Calculated results with some random noise added

{"compound": "4H-SiC", "space_group": "P63mc", "system": "B on Si's site next to Mg on Si's site", "method": "approximate HSE06", "remark": "B_Si–Mg_Si can rearrange into a lower defect", "energy of the -1/-2 transition below the conduction band bottom [eV]": 2.53}
{"compound": "β-Ga2O3", "system": "complex of the V_O defect and the Al_Ga substitutional defect at nearest-neighbour separation", "method": "approximate HSE06", "remark": "Al_Ga–v_O(+2) has rearranged away from the named sites", "transition level below conduction band (+2/0) [eV]": 0.95}
{"compound": "HfZrO4", "space_group": "Pc", "system": "single Ti atom replacing Hf directly beside the La-on-Hf substitution, an ordered alloy", "method": "approximate HSE06", "0/-1 thermodynamic level below the CBM [eV]": 4.44}
{"compound": "diamond", "system": "complex of the N-on-C substitution and a single O atom replacing C at nearest-neighbour separation", "method": "approximate HSE06", "CBM-referenced depth of ε(+1/0) [eV]": 2.72}
{"compound": "wurtzite AlN", "system": "Li at a site normally held by Al as a nearest neighbour of the Y_Al substitutional defect", "method": "approximate HSE06", "remark": "the host may rearrange around Li_Al–Y_Al(+2); the host may rearrange around Li_Al–Y_Al(+1)", "E_C − ε(+2/+1) [eV]": 5.18}